Values estimated by a neural network for possibly hypothetical materials (not first-principles results):

| crystal | theory | remark | W_sep [J/m^2] |
|---|---|---|---|
| orthorhombic ThS2 (001) covered by cubic GeTe (100) | ML-r2SCAN+rVV10 | this method failed a lab check | 0.66 |
| Pn-3m SiC2N4(100) on Fddd TiGe2(111) | ML-r2SCAN+rVV10 | this method failed a lab check | 1.08 |
| Fm-3m Ag(100) on P6/mmm TaB2(0001) | ML-r2SCAN+rVV10 | this method failed a lab check | 3.25 |
| Cmcm ZrGe2(021) on P63/mmc Ti(10-11), fit 2 | ML-r2SCAN+rVV10 | this method failed a lab check | 3.67 |
| hexagonal BN (0001) covered by orthorhombic Ir2Si (001), coincidence cell 2 | ML-r2SCAN+rVV10 | this method failed a lab check | 0.43 |
| tetragonal Nb3Si (100) covered by cubic NiO (100), coincidence cell 3 | ML-r2SCAN+rVV10 | this method failed a lab check | 2.82 |
| Ag2HfS3 (001) (P2_1/c) covered by cubic MgS (100) | ML-r2SCAN+rVV10 | this method failed a lab check | 0.58 |
| trigonal Si3N4 (10-10) covered by cubic SiC2N4 (111) | ML-r2SCAN+rVV10 | this method failed a lab check | 2.03 |
| P63/mmc Ta4AlC3(0001) on P-42m AgIn5Se8(001) | ML-r2SCAN+rVV10 | this method failed a lab check | 2.43 |
| cubic LaH2 (111) covered by cubic Li2S (110) | ML-r2SCAN+rVV10 | this method failed a lab check | 0.88 |
| F-43m GaP(110) on P6/mmm HfB2(0001) | ML-r2SCAN+rVV10 | this method failed a lab check | 3.31 |
| TaN (10-11) (P-62m) covered by tetragonal InGaP2 (100) [zincblende (110)] | ML-r2SCAN+rVV10 | this method failed a lab check | 1.72 |
| I-42d ZnGeP2(110) on P63mc MgTe(11-20) | ML-r2SCAN+rVV10 | this method failed a lab check | 0.54 |
| tetragonal TaO2 (110) covered by cubic YZn (111) | ML-r2SCAN+rVV10 | this method failed a lab check | 2.28 |
| cubic Ni3Si (111) covered by cubic Ni (111) | ML-r2SCAN+rVV10 | this method failed a lab check | 4.76 |
| rhombohedral BaTiO3 (11-20) covered by cubic NiSi2 (110) | ML-r2SCAN+rVV10 | this method failed a lab check | 1.28 |
| trigonal BaMg2As2 (0001) covered by cubic Fe3Al (110) | ML-r2SCAN+rVV10 | this method failed a lab check | 1.55 |
| Fm-3m Al(111) on Pmc21 ScAlN2(100) [wurtzite (11-20)] | ML-r2SCAN+rVV10 | this method failed a lab check | 1.84 |
| F-43m CdTe(110) on F-43m CdTe(100) | ML-r2SCAN+rVV10 | this method failed a lab check | 0.53 |
| rhombohedral Ti5Al2C3 (0001) covered by hexagonal Ru (10-10) | ML-r2SCAN+rVV10 | this method failed a lab check | 5.58 |
| P21/c MoO2(10-1) on P42/nmc ZrO2(100) | ML-r2SCAN+rVV10 | this method failed a lab check | 1.39 |
| trigonal SiO2 (10-10) covered by monoclinic Gd3BiO3 (20-1) | ML-r2SCAN+rVV10 | this method failed a lab check | 2.44 |
| GdN (100) (Fm-3m) covered by cubic PaN (100) | ML-r2SCAN+rVV10 | this method failed a lab check | 1.69 |
| hexagonal NiSb (0001) covered by hexagonal Na3P (0001), coincidence cell 2 | ML-r2SCAN+rVV10 | this method failed a lab check | 1.57 |
| tetragonal CuAlTe2 (001) covered by cubic MgSe2 (100) | ML-r2SCAN+rVV10 | this method failed a lab check | 0.49 |
| I4/mcm Nb5Ge3(110) on Pbam Bi2Al4O9(100) | ML-r2SCAN+rVV10 | this method failed a lab check | 2.69 |
| orthorhombic ZnGeN2 (100) covered by hexagonal Os (0001) | ML-r2SCAN+rVV10 | this method failed a lab check | 2.91 |
| Pa-3 MgSe2(110) on Pm-3m SrMnO3(100) | ML-r2SCAN+rVV10 | this method failed a lab check | 1.49 |
| C2/m Ni3Sn4(001) on Fddd TiSi2(010), fit 2 | ML-r2SCAN+rVV10 | this method failed a lab check | 2.39 |
| tetragonal KN3 (100) covered by cubic LaPd3 (111) | ML-r2SCAN+rVV10 | this method failed a lab check | 0.63 |
| orthorhombic OsSb2 (010) covered by hexagonal MoS2 (0001) | ML-r2SCAN+rVV10 | this method failed a lab check | 0.28 |
| orthorhombic NiGe (001) covered by trigonal HfSe2 (0001) | ML-r2SCAN+rVV10 | this method failed a lab check | 0.60 |